# Estimates from a network trained on simulations for possibly hypothetical materials

When Y(0001) on HfN(001) (rock salt structure) is calculated with ML-r²SCAN+rVV10 (remark: this method failed a lab check), the interface separation energy is 2.45 J m⁻².
When OsO2 (101) (rutile structure) with a Sc (0001) overlayer is calculated with ML-r²SCAN+rVV10 (remark: this method failed a lab check), the interface separation energy is 5.77 J m⁻².
We ran ML-r²SCAN+rVV10 on Os(0001) on Ta-ended Ta2B(001) (CuAl2 structure) (remark: this method failed a lab check) and found that its interface separation energy is 6.12 J m⁻².
When TaN (10−10) (tungsten carbide structure) with an AgMg (110) overlayer is calculated with ML-r²SCAN+rVV10 (remark: this method failed a lab check), the interface separation energy is 1.64 J m⁻².
We ran ML-r²SCAN+rVV10 on Rh(001) on AlPO4(10−12) (berlinite structure) (remark: this method failed a lab check) and found that its interface separation energy is 0.89 J m⁻².
When BN (110) (zinc blende structure) with a CuPd (110) overlayer is calculated with ML-r²SCAN+rVV10 (remark: this method failed a lab check), the interface separation energy is 1.59 J m⁻².
When MoN-terminated MoN (11−20) (δ-MoN structure) with a Rh (111) overlayer is calculated with ML-r²SCAN+rVV10 (remark: this method failed a lab check), the interface separation energy is 4.11 J m⁻².
We ran ML-r²SCAN+rVV10 on B-terminated TiB2 (0001) (aluminium diboride structure) with a Ti (0001) overlayer (remark: this method failed a lab check) and found that its interface separation energy is 6.59 J m⁻².
We ran ML-r²SCAN+rVV10 on Y2SiO5 (−111) (X2 oxyorthosilicate structure) with a Cu (111) overlayer (remark: this method failed a lab check) and found that its interface separation energy is 0.99 J m⁻².
We ran ML-r²SCAN+rVV10 on Pb(111) on Ti-ended Ti3AlC2(0001) (312 MAX structure) (remark: this method failed a lab check) and found that its interface separation energy is 2.74 J m⁻².
We ran ML-r²SCAN+rVV10 on Li2O (111) (antifluorite structure) with an Ir (111) overlayer (remark: this method failed a lab check) and found that its interface separation energy is 0.75 J m⁻².
When NiSi2 (110) (fluorite structure) with a NiAl (110) overlayer is calculated with ML-r²SCAN+rVV10 (remark: this method failed a lab check), the interface separation energy is 2.73 J m⁻².
When Nb(110) on MoO2(100) (tugarinovite structure) is calculated with ML-r²SCAN+rVV10 (remark: this method failed a lab check), the interface separation energy is 3.04 J m⁻².
We ran ML-r²SCAN+rVV10 on SrO (001) (rock salt structure) with a La (111) overlayer (remark: this method failed a lab check) and found that its interface separation energy is 0.92 J m⁻².
When TiC (001) (rock salt structure) with a Cu3Au (111) overlayer is calculated with ML-r²SCAN+rVV10 (remark: this method failed a lab check), the interface separation energy is 2.29 J m⁻².
We ran ML-r²SCAN+rVV10 on LiTaO3 (10−10) (lithium niobate structure) with a Co (0001) overlayer (remark: this method failed a lab check) and found that its interface separation energy is 1.23 J m⁻².
When WSi2 (101) (molybdenum disilicide structure) with a Rh (001) overlayer is calculated with ML-r²SCAN+rVV10 (remark: this method failed a lab check), the interface separation energy is 5.06 J m⁻².
When NaTaO3 (120) (orthorhombic perovskite structure) with a Fe (110) overlayer is calculated with ML-r²SCAN+rVV10 (remark: this method failed a lab check), the interface separation energy is 1.42 J m⁻².
When Mg-terminated MgB2 (0001) (aluminium diboride structure) with an Ag (111) overlayer is calculated with ML-r²SCAN+rVV10 (remark: this method failed a lab check), the interface separation energy is 2.23 J m⁻².
We ran ML-r²SCAN+rVV10 on Sr-terminated SrSnO3 (010) (orthorhombic perovskite structure) with a Sr (111) overlayer (remark: this method failed a lab check) and found that its interface separation energy is 1.21 J m⁻².
We ran ML-r²SCAN+rVV10 on NaTaO3 (010) (orthorhombic perovskite structure) with a Rh (111) overlayer (remark: this method failed a lab check) and found that its interface separation energy is 0.75 J m⁻².
When Cr(110) on RuO2(101) (rutile structure) is calculated with ML-r²SCAN+rVV10 (remark: this method failed a lab check), the interface separation energy is 4.24 J m⁻².
We ran ML-r²SCAN+rVV10 on LaAlO3 (10−14) (rhombohedral perovskite structure) with an Au (111) overlayer (remark: this method failed a lab check) and found that its interface separation energy is 0.83 J m⁻².
When HfSiO4 (100) (zircon structure) with a Sb (0001) overlayer is calculated with ML-r²SCAN+rVV10 (remark: this method failed a lab check), the interface separation energy is 0.35 J m⁻².